Hf5Ge3B in P63/mcm by ML-DFT-r2SCAN -> permittivity at 633 nm (ε1) 9.7
RhPt3Sn2 in Ibam, #72 by ML-DFT-r2SCAN -> permittivity at 633 nm (ε1) -0.4